Estimates for ideal, clean interfaces

Calculations on the hexagonal MoC(10-10)/hexagonal SrAg₅(0001) interface with ML-estimated r2SCAN+rVV10 yield a work of separation per unit area of 2.7 J/m².
With ML-estimated r2SCAN+rVV10, we obtain for the rhombohedral Ga₂O₃(01-12)/tetragonal MgF₂(110) interface a work of separation per unit area of 0.9 J/m².
With ML-estimated r2SCAN+rVV10, we obtain for Fd-3m ZrMo2(110) on I-42d AgInTe2(110) (remark: this method failed a lab check: work of separation) a work of separation per unit area of 2.4 J/m².
Calculations on the orthorhombic FeAl₆(100)/hexagonal NiAs(10-10) interface with ML-estimated r2SCAN+rVV10 yield a work of separation per unit area of 2.2 J/m².
Calculations on Cmcm NiB(010) on R-3c Ti2O3(11-20) with ML-estimated r2SCAN+rVV10 yield a work of separation per unit area of 1.9 J/m².
Calculations on the cubic Ta(100)/cubic Rh₂P(111) interface with ML-estimated r2SCAN+rVV10 yield a work of separation per unit area of 4.4 J/m².
With ML-estimated r2SCAN+rVV10, we obtain for the cubic Fe(100)/rhombohedral Bi₂Se₃(0001) interface (remark: this method failed a lab check: work of separation) a work of separation per unit area of 1.7 J/m².
With ML-estimated r2SCAN+rVV10, we obtain for the trigonal AgScSe₂(10-10)/monoclinic TiS₃(001) interface a work of separation per unit area of 0.3 J/m².
Calculations on the cubic CoAl(111)/tetragonal Nb₅Se₄(110) interface with ML-estimated r2SCAN+rVV10 yield a work of separation per unit area of 2.4 J/m².
With ML-estimated r2SCAN+rVV10, we obtain for the cubic NdSe(100)/tetragonal W₂B(101) interface a work of separation per unit area of 2.3 J/m².
With ML-estimated r2SCAN+rVV10, we obtain for Pm-3m TaIr3(110) on P213 PdGa(110) a work of separation per unit area of 4.5 J/m².
With ML-estimated r2SCAN+rVV10, we obtain for P63/mcm Ta5N6(0001) on Fm-3m Na2O(111) (remark: this method failed a lab check: work of separation) a work of separation per unit area of 1.1 J/m².
Calculations on Pm-3m BaNbO3(100) on Pnma YCuS2(100) with ML-estimated r2SCAN+rVV10 (remark: this method failed a lab check: work of separation) yield a work of separation per unit area of 1 J/m².
Calculations on the hexagonal WN(0001)/monoclinic SnNb₂O₆(100) interface with ML-estimated r2SCAN+rVV10 (remark: this method failed a lab check: work of separation) yield a work of separation per unit area of 1.5 J/m².
With ML-estimated r2SCAN+rVV10, we obtain for the hexagonal YCu₅(10-10)/orthorhombic ScSi(001) interface a work of separation per unit area of 2.6 J/m².
Calculations on Re(0001) on N-ended Ti3AlN(001) (antiperovskite structure) with ML-estimated r2SCAN+rVV10 (remark: this method has passed no lab check, and failed one on pairs that react) yield an interface separation energy of 4.1 J/m².